Machine-learned estimates follow: all values approximate what the named method would give, and none is a calculation or measurement. Some random noise has been added.

For a system consisting of Te on the Si sublattice at an interface site in the Y/Si(111) stack (remark: an idealized interface), the ML-r2SCAN energy of segregation (dopant at the optimal interface site minus dopant in the semiconductor) is -3.91 eV.
The ML-r2SCAN functional places the work of separation (relaxed, with the impurity staying on whichever surface gives the lower energy) for an interface holding F impurities at 1.2e15 cm⁻² between In(101) and 4H-type SiC(11-20) (remark: not checked against measurements) at 2.3 J/m2.
For reference, the ML-r2SCAN+rVV10 interfacial work of separation (both surfaces relaxed, impurity retained by the one that binds it more strongly) for Cr(110) on rutile-type GeO2(110) with 0.17 ML of Cl trapped beneath the film (remark: this method failed a lab check: a work of adhesion's change between two substrates) is 0.3 J/m2.
Evaluating the relaxed separation work for Ba(110) in contact with B-ended VB2(0001) (aluminium diboride structure) across an interface containing F at an areal density of 10.0 nm^-2 (remark: this method has passed no lab check, and failed one on pairs that react) with ML-r2SCAN+rVV10 gives 2.7 J/m2.
Using ML-HSE06, we find that the neutral binding energy (referenced to the two isolated neutral defects, positive if pairing is favoured) for vanadium occupying one Ge site with an interstitial Ru atom as its nearest neighbour in SiGe, ordered as zinc blende (the real alloy is random) is 1.4 eV.
In ML-r2SCAN+rVV10, the impurity-modified work of separation associated with TiAl(101) on La2SiO5(-101) (X1 oxyorthosilicate structure) with 9.7 H atoms per square nanometre where the two meet (remark: this method failed a lab check: a work of adhesion's change between two substrates) is about 0.7 J/m2.
With ML-HSE06, the association energy (energy released on pairing, with all species neutral) for the B interstitial directly beside substitutional Fe on the Zr site in ZrO2 (P21/c) is 5.92 eV.
Within the ML-r2SCAN approximation, the dopant segregation energy (best interface site relative to the semiconductor interior, negative if the interface is preferred) for amorphous Sc0.8Y0.2O1.5 on Si(001) with an extra Pd atom between lattice sites at the interface (remark: an idealized interface; a learned potential made the glass) takes the value -0.4 eV.
Q: What is the ML-r2SCAN segregation energy (best interface site versus semiconductor bulk, negative values favour pile-up) for a substitutional As atom at an interface site in the Ti2Pd3/SiGe(110) stack (remark: an idealized interface)? A: about -0.63 eV.
Using ML-r2SCAN, we find that the interface segregation energy (referenced to the dopant inside the semiconductor, negative if the best interface site attracts it) for the Sb_Ge substitutional defect located at the Ge(111)/YC2 boundary (remark: an idealized interface) is -1.3 eV.
ML-r2SCAN | orthorhombic perovskite-type YAlO3(001) covered first with a sheet density of 1.2e15 H atoms per cm² and then with Cr(110) (remark: not checked against measurements) | work of separation after relaxation | 1.2 J/m2
Checked the ML-r2SCAN separation energy per unit area (after relaxation, impurity kept on the side that minimizes the energy) for a layer of Sn(100) on a substrate of BaO(001) (rock salt structure) with 5.5 atoms of C per square nanometre sandwiched between them (remark: not checked against measurements) and got 0.5 J/m².
In the ML-HSE06 description of a single Zr atom replacing Si and one Ni atom in place of a host Si atom side by side in Si (Fd-3m), the neutral-pair binding energy (positive when the pair is more stable than its separate neutral parts) is 1.4 eV.
Result for a layer of Co(0001) on a substrate of X2 oxyorthosilicate-type Y2SiO5(001) with 3.1e14 atoms/cm² of S sandwiched between them (remark: not checked against measurements), ML-r2SCAN level, relaxed work of separation (impurity left on the energetically preferred surface): 0.81 J/m².
Going by ML-HSE06, the binding energy (neutral pair relative to its separate neutral parts, positive if bound) for Ta occupying one Si site as a nearest neighbour of the Pd interstitial in SiGe, ordered as zinc blende (the real alloy is random) should be 1.8 eV.
Evaluating the full dissociation energy (cost of separating the cluster into a vacancy and individual dopants, all neutral) for a complex of one vacancy and one Sn and three Mg on adjoining lattice sites in germanium with ML-HSE06 gives about 4.2 eV.
ML-r2SCAN puts the segregation energy (best interface site versus semiconductor bulk, negative values favour pile-up) for La2Ni3 on Ge(110) with one Co atom in an interstitial position at the interface (remark: an idealized interface) at -2.43 eV.
